Surrogate-model predictions for real and hypothetical materials (not first-principles results).

Task: estimate the ML-r2SCAN, from the Fermi surface result for the Zr-Ni-Pt compound Zr2NiPt (R3).
Answer: mean plasma frequency 2.32 eV

Task: estimate the ML-r2SCAN result for Fe2NiPt4Cu (P4mm).
Answer: plasma frequency 6.31 eV

Q: What does ML-r2SCAN give for the Al-Mo-Cr compound Al2Mo5Cr (R-3m)?
A: The plasma frequency is 3.42 eV.

Q: What does ML-r2SCAN give for TiCu9In2 (R-3m)?
A: The plasma frequency is 3.75 eV.

Q: What does ML-r2SCAN give for the zirconium oxide Zr8O (I4/mmm)?
A: The plasma frequency is 3.25 eV.

Task: estimate the ML-r2SCAN result for Ca2Pt4Ge3Sb (P-4m2).
Answer: plasma frequency 4.61 eV

Task: estimate the ML-r2SCAN result for the zirconium copper carbide Zr4CuC2 (Cmcm).
Answer: plasma frequency 2.79 eV

Q: What does ML-r2SCAN+rVV10 give for the Y-Al compound YAl (R-3m)?
A: The plasma frequency is 2.74 eV.

Task: estimate the ML-r2SCAN result for Ba7Ti2Ir6Rh3 (I4/mmm).
Answer: plasma frequency 2.32 eV

Q: What does ML-r2SCAN give for the Hf-Rh-Au compound Hf4RhAu (P4/mmm)?
A: The plasma frequency is 3.80 eV.

Task: estimate the ML-r2SCAN result for the Ti-Cr-Mn compound Ti2Cr3Mn (R-3m).
Answer: plasma frequency 3.83 eV

Task: estimate the ML-r2SCAN result for Sr8MgV4Ir3N8 (Pmmm).
Answer: plasma frequency 2.79 eV

Q: What does ML-r2SCAN give for the lanthanum iron silver nitride La2FeAgN (P4/mmm)?
A: The plasma frequency is 2.96 eV.

Q: What does ML-r2SCAN give for the Hf-Nb-Al-Zn compound Hf3Nb2AlZn14 (Fmm2)?
A: The plasma frequency is 3.21 eV.

Q: What does ML-r2SCAN give for CaRhGa3 (I4mm)?
A: The plasma frequency is 5.59 eV.

Q: What does ML-r2SCAN+rVV10 give for HgGaSbTe (Pmm2)?
A: The plasma frequency is 0.71 eV.